Output of a DFT surrogate for possibly hypothetical materials (not calculations).

Hf6 V1 Zn6 (space group Fd3̄m, cubic); ML-r²SCAN+rVV10; G: 63 GPa
Ca4 Co1 (space group P4/nbm, tetragonal); ML-DFT (r2SCAN); G: 12.9 GPa